Predictions of a model fitted to DFT for known or invented materials (not calculations):

NbInNi2O6 [P21/c], Sn_In, in the growth environment that most promotes this defect by ML-r2SCAN with HSE06 band edges (remark: further charges may be stable) => E_form (EF at midgap) -0.31 eV
amorphous Ti59W29Y12 by ML-r2SCAN (remark: a learned potential made the glass) => gravimetric density 8.24 g/cm^3
Ti3SrO4 [P-3m1] by ML-r2SCAN+U => formation energy from the elements -2.67 eV/atom
monolayer ZrS3 on Mo(110) by ML-r2SCAN+rVV10 with HSE06 band edges (remark: this method failed a lab check) => n-SBH -0.04 eV
TiCs2P3IO9 [P21/m] by ML-r2SCAN => effective mass of a hole (m*h) 4.9 m_0
Ga2PtNi [C2/m] by ML-r2SCAN => predicted band gap Eg 0.00 eV
CsNbWO6 [P312], (0001) surface by ML-r2SCAN => valence band maximum below the vacuum level 5.31 eV
V6Tl4Se5 [P31m] by ML-r2SCAN => compression modulus 38.9 GPa